# Properties predicted by machine learning for possibly hypothetical materials

ML-r2SCAN gives LiCaAsO4 [Cmcm] a high-frequency dielectric constant ε_∞ (r2SCAN) of 2.95.
ML-HSE06 gives rhombohedral FeGaNi3O8Tc [R3m] an electronic dielectric constant of 5.07.
ML-HSE06 predicts that Cs2LiLaI6 [P-3m1] has an electronic dielectric constant of 3.41.
ML-r2SCAN gives rhombohedral MgO12Sn2Ti2Zn3 [R3] an electronic dielectric constant of 4.70.
ML-r2SCAN predicts that Ag2N4O11 [C2/m] has an electronic dielectric constant of 3.00.
ML-r2SCAN predicts that orthorhombic Li2SiTe4Tl2 [Fmm2] has an electronic dielectric constant of 8.6.
ML-HSE06 gives trigonal MgO9P2Sr3 [P-3m1] an electronic dielectric constant of 3.21.
ML-r2SCAN predicts that cubic Al4CdO8Zn [F-43m] has an electronic dielectric constant of 3.35.
ML-HSE06 predicts that monoclinic Cr6O17Se6 [C2] has an electronic dielectric constant of 4.11.
ML-r2SCAN predicts that monoclinic Be6S3Se4Te2Zn3 [Pc] has a high-frequency dielectric constant ε_∞ (r2SCAN) of 5.87.
ML-HSE06 gives Ga3Ti2Br9 [P21] an electronic dielectric constant of 4.40.
ML-r2SCAN+U and HSE06 predicts that triclinic LaMg2O12Sc3Sn2 [P1] has an electronic dielectric constant of 3.87.
ML-r2SCAN and HSE06 predicts that monoclinic Ca2Co3F16K3 [P21] has an electronic dielectric constant of 2.22.
ML-HSE06 gives monoclinic MgO4Sc2 [C2/c] an electronic dielectric constant of 3.61.
ML-HSE06 gives cubic In5La3N10Y2 [Fm-3m] an electronic dielectric constant of 7.67.
ML-HSE06 gives orthorhombic CO5Y2 [Pnma] an electronic dielectric constant of 3.44.
ML-r2SCANh gives monoclinic IN3Sr [P21/m] an electronic dielectric constant of 3.31.
ML-HSE06 predicts that cubic Al3CoO6 [Ia-3] has an electronic dielectric constant of 3.83.
ML-HSE06 predicts that tetragonal AgOSbSe [P4/nmm] has an electronic dielectric constant of 12.1.
ML-r2SCAN predicts that cubic Al7CCs14F46Li7 [Fm-3m] has a high-frequency dielectric constant ε_∞ (r2SCAN) of 2.05.
ML-r2SCAN gives orthorhombic AlBa2Cu3HoRb3Te8 [Cmc21] a high-frequency dielectric constant ε_∞ (r2SCAN) of 6.30.
ML-r2SCAN predicts that cubic Al3KP4Sn [P-43m] has a high-frequency dielectric constant ε_∞ (r2SCAN) of 8.3.
ML-r2SCAN and r2SCAN+rVV10 gives PrOI [P4/nmm] an electronic dielectric constant of 4.52.
ML-r2SCAN gives monoclinic CdO6Sr2W a high-frequency dielectric constant ε_∞ (r2SCAN) of 4.33.
ML-HSE06 predicts that orthorhombic Al2N8Si2Sr5 [Pbcn] has an electronic dielectric constant of 4.64.
ML-r2SCAN and r2SCAN+rVV10 predicts that rhombohedral AlBiCdLi2Te2 [R3m] has an electronic dielectric constant of 8.2.
ML-HSE06 predicts that MgMoO4 [C2/c] has an electronic dielectric constant of 3.69.
ML-HSE06 predicts that orthorhombic EuI4Mn [Cmc21] has an electronic dielectric constant of 3.85.
ML-r2SCAN predicts that orthorhombic LiPtRhSe4 [Imma] has a high-frequency dielectric constant ε_∞ (r2SCAN) of 12.0.
ML-r2SCAN and r2SCAN+rVV10 predicts that NaAlO2 [I4/mcm] has an electronic dielectric constant of 2.63.
ML-r2SCAN gives triclinic NaO6RbTa2 [P-1] a high-frequency dielectric constant ε_∞ (r2SCAN) of 3.35.
ML-r2SCAN predicts that monoclinic Cd2MoO8Te [P2] has a high-frequency dielectric constant ε_∞ (r2SCAN) of 4.50.